These calculated values have been blurred a little, so none is exact

At the approximate HSE06 level, the Al_Si-B_Si pair in silicon (remark: Al_Si–B_Si(0) may not be converged) shows a binding energy (positive if they attract) (Fermi level at the valence band's top) of 0.55 eV.
According to approximate HSE06, the V_Si defect adjacent to B at a site normally held by C in 4H-SiC (remark: B_C–v_Si can rearrange into a lower defect; v_Si can rearrange into a lower defect) has a binding energy (positive if they attract) (Fermi level at the valence band's top) of 2.5 eV.